Rough figures, taken from calculations and perturbed at random

When the +1 state of Ni atom at an interstitial site in GeO2 (α-quartz, unpaired electrons: 1) is calculated with approximate HSE06, the rate-limiting migration barrier (along [0 0 1]) is 0.52 eV.